| crystal | symmetry | system | method | remark | result |
|---|---|---|---|---|---|
| (0001)-oriented rhombohedral Tl$_6$WO$_{12}$ surface | R$\bar{3}$, No. 148 | - | ML-r2SCAN+rVV10 | - | valence band maximum below the vacuum level 7.13 eV |
| sodalite-type Na$_4$Ga$_3$Ge$_3$O$_{12}$Cl | - | - | ML-r²SCAN | - | effective mass of electrons 0.45 m₀ |
| amorphous Sc57Se23Te20 | - | - | ML-r2SCAN+rVV10 | a learned potential made the glass | per-atom formation energy -1.12 eV atom⁻¹ |
| monoclinic Y$_3$ScTi$_4$O$_{14}$ | C2/c, No. 15 | - | ML-r²SCAN | - | effective mass of a hole (m*$_h$) 2.49 m₀ |
| Ca5Cu6Ag | Immm | - | ML-r²SCAN | - | enthalpy of formation -0.01 eV atom⁻¹ |
| a-SiO$_2$–Na$_2$O–TiO$_2$ (81.1 mol% SiO$_2$, 8.1 mol% Na$_2$O, 10.8 mol% TiO$_2$) | - | - | ML-r2SCAN with HSE06's shift | a learned potential made the glass; this method failed a lab check | estimated optical band gap (Tauc) 4.77 eV |
| hexagonal ZnSe | P6$_3$mc, No. 186 | aluminum-on-zinc substitution ($\mathrm{Al_{Zn}}$), in the growth that favours it most | ML-r2SCAN with HSE06 band edges | further charges may be stable | formation energy (E$_F$ = E$_g$/2) -0.26 eV |
| Cl in Co at 600 K | - | - | ML-r²SCAN | - | intergranular segregation free energy -1.24 eV |
| monoclinic Hf$_8$C$_2$N$_3$ | C2/m, No. 12 | - | ML-PBEsol | - | bulk modulus B 200 GPa |
| In0.5625Ga0.4375P/In0.0625Ga0.9375As0.6875Sb0.3125 on GaAs(001) | - | - | ML-HSE06+SOC | this method failed a lab check | CBO (second layer − the first layer) -0.10 eV |
| orthorhombic PdSn$_2$Ge | Cmcm, No. 63 | - | ML-r²SCAN | - | estimated energy band gap 0.00 eV |
| rhombohedral Zr$_3$CuO$_2$ | R3m, No. 160 | - | ML-r²SCAN | - | enthalpy of formation -1.83 eV atom⁻¹ |